| compound | space group | system | method | migration energy barrier [eV] |
|---|---|---|---|---|
| ThSi2 | P6/mmm | Th_{i} migration, path: the easiest | ML-r2SCAN on a learned potential's paths | 0.90 |
| Ba9V4Sb2O24 | P-3m1 | vanadium vacancy migration, ion charge: 2, path: the easiest | ML-r2SCAN on a learned potential's paths | 2.29 |
| PdPt3Sc4O14 | C2/m | Sc_{i} migration, ion charge: 1, path: the easiest | ML-r2SCAN on a learned potential's paths | 1.64 |
| Ba2LaAlO5 | P63/mmc | O migration by the vacancy mechanism, charge: -2, path: the easiest | ML-r2SCAN on a learned potential's paths | 0.45 |
| Ba2Co2OSe2F2 | I4/mmm | barium vacancy migration, ion charge: 2, path: the easiest | ML-HSE06 on a learned potential's paths | 1.69 |
| Sr3AsP2 | P-62m | Sr migration by the interstitial mechanism, charge: 3, path: the easiest | ML-HSE06 on a learned potential's paths | 0.60 |
| Cr8FeCo3Se4S12 | Cm | sulfur vacancy migration, ion charge: -2, path: the easiest | ML-r2SCAN on a learned potential's paths | 1.64 |
| Ca3Al2O6 | I4/mmm | oxygen vacancy migration, ion charge: -2, path: the easiest | ML-HSE06 on a learned potential's paths | 0.61 |